formula	space group	method	remark	highest phonon wavenumber at q = 0 (without LO–TO splitting) [cm^-1]
Rb₂Tl₈Al₁₀HfGe₉O₄₀	P4̄	ML-DFT-HSE06	without LO-TO splitting	989
BaSnS2	R-3m	ML-r2SCAN+rVV10	without LO-TO splitting	227
YO(OH)	P21/m	ML-DFT-r2SCAN	without LO-TO splitting	3704
ordered Ge₀.₅Si₀.₅Se₂	P4̄2m	ML-r2SCAN+rVV10	without LO-TO splitting	454
Mg₃Mn₃(PO₄)₄	P1	ML-r2SCAN+U	without LO-TO splitting	1135
Rb₂Li₂ZnGe₃S₉	Pc	ML-DFT-r2SCAN	without LO-TO splitting	451
La₅Mg	P6̄2m	ML-DFT-r2SCAN	without LO-TO splitting	156
NdAl₂HO₆	P2₁/m	ML-DFT-r2SCAN	without LO-TO splitting	3105